non-crystalline Y₀.₄₅Si₀.₃₂Al₀.₂₃O₁.₆₆
functional: an ML model of a learned potential
mass per unit volume: 3.9 g/cc

Sn₂Ba₆OS (110) surface in Fm3̄m
functional: ML-r²SCAN
VBM depth below vacuum: 1.8 eV

Zn4Cu11 in P-1
functional: ML-r²SCAN
ΔHf: 0.0 eV per atom

FeTi₃Sn₂As₆O₂₄ in P1
functional: ML-r2SCAN+U
ΔHf: -1.9 eV per atom